Estimates for ideal, clean interfaces

| Compound | Functional | Remark | Result |
|---|---|---|---|
| Y$_2$C(0001) covered by CrO$_2$(110) | ML-estimated r2SCAN+rVV10 | - | ideal work of separation (W$_{sep}$) 4.77 J/m2 |
| Cu(100) covered by Ti$_4$O$_5$(001) | ML-estimated r2SCAN+rVV10 | - | ideal work of separation (W$_{sep}$) 1.95 J/m2 |
| ZnRh$_2$O$_4$(110) covered by tetragonal GeO$_2$(110) | ML-estimated r2SCAN+rVV10 | - | ideal work of separation (W$_{sep}$) 1.93 J/m2 |
| P-6m2 WC(10-10) on Fm-3m KCl(100) | ML-estimated r2SCAN+rVV10 | this method failed a lab check: work of separation | ideal work of separation (W$_{sep}$) 0.39 J/m2 |
| Fm-3m Au(110) on Pnma SrZrO3(001) | ML-estimated r2SCAN+rVV10 | this method failed a lab check: work of separation | ideal work of separation (W$_{sep}$) 1.15 J/m2 |
| ZnSe(100) covered by Sb(01$\bar{1}$5) | ML-estimated r2SCAN+rVV10 | this method failed a lab check: work of separation | ideal work of separation (W$_{sep}$) 0.38 J/m2 |
| TaSi$_2$(10$\bar{1}$1) covered by TiAl$_3$(101) | ML-estimated r2SCAN+rVV10 | - | ideal work of separation (W$_{sep}$) 3.24 J/m2 |
| I41/a SrMoO4(101) on Pnma TcP3(100) | ML-estimated r2SCAN+rVV10 | - | ideal work of separation (W$_{sep}$) 0.46 J/m2 |
| Cu$_3$Au(111)/WB(110) (α-MoB structure) stack | ML-estimated r2SCAN+rVV10 | this method has passed no lab check, and failed one on pairs that react | separation work 2.94 J/m2 |
| P63/mmc K3Sb(10-10) on R3m InSe(0001) | ML-estimated r2SCAN+rVV10 | - | ideal work of separation (W$_{sep}$) 0.28 J/m2 |
| Nb$_2$GaC(0001) covered by HfB$_2$(10$\bar{1}$1) | ML-estimated r2SCAN+rVV10 | - | ideal work of separation (W$_{sep}$) 4.71 J/m2 |
| PrOBr(001) covered by Ca$_4$As$_2$O(001) | ML-estimated r2SCAN+rVV10 | - | ideal work of separation (W$_{sep}$) 0.29 J/m2 |
| ThP(100) covered by YPd$_3$(100) | ML-estimated r2SCAN+rVV10 | - | ideal work of separation (W$_{sep}$) 3.06 J/m2 |
| BiFeO$_3$(11$\bar{2}$0) covered by CuInS$_2$(110) | ML-estimated r2SCAN+rVV10 | - | ideal work of separation (W$_{sep}$) 1.28 J/m2 |
| HfTe$_2$(0001) covered by ScPt$_3$(100) | ML-estimated r2SCAN+rVV10 | - | ideal work of separation (W$_{sep}$) 1.42 J/m2 |
| P63/mmc Mg(10-10) on Fd-3m LaRh2(111) | ML-estimated r2SCAN+rVV10 | - | ideal work of separation (W$_{sep}$) 2.16 J/m2 |
| GaP(100) covered by t-HfO$_2$(001) | ML-estimated r2SCAN+rVV10 | - | ideal work of separation (W$_{sep}$) 0.53 J/m2 |
| Ni$_3$Sn$_4$(001) covered by HfH$_2$(112) | ML-estimated r2SCAN+rVV10 | - | ideal work of separation (W$_{sep}$) 2.1 J/m2 |
| Pnma Co2Si(101) on R-3m Sb(0001) | ML-estimated r2SCAN+rVV10 | - | ideal work of separation (W$_{sep}$) 2.05 J/m2 |
| VRh$_3$(110) covered by FePd(001) | ML-estimated r2SCAN+rVV10 | - | ideal work of separation (W$_{sep}$) 5.42 J/m2 |
| TaC(100) covered by Nb$_3$Ge(100) | ML-estimated r2SCAN+rVV10 | - | ideal work of separation (W$_{sep}$) 3 J/m2 |
| Pt$_2$Si$_3$(0001) covered by Ir(100) | ML-estimated r2SCAN+rVV10 | - | ideal work of separation (W$_{sep}$) 4.63 J/m2 |
| Nb$_6$C$_5$(11$\bar{1}$) covered by Zr$_2$Ni(110) | ML-estimated r2SCAN+rVV10 | - | ideal work of separation (W$_{sep}$) 4.21 J/m2 |
| P63/mmc Zr2InN(0001) on Fd-3m Co3O4(111) | ML-estimated r2SCAN+rVV10 | this method failed a lab check: work of separation | ideal work of separation (W$_{sep}$) 5.75 J/m2 |